## Tl₂CdSnS₄ [I4̄2m], absolute temperature 300 K
ML-r2SCAN+rVV10 results
isotopically pure lattice thermal conductivity: 0.62 W/(m K)

## wurtzite-derived Zn₂PN₃, temperature: 300
ML-r2SCAN meta-GGA results
mean lattice thermal conductivity with one isotope of each element at 300 K by the Boltzmann equation in r2SCAN: 31.5 W/(m K)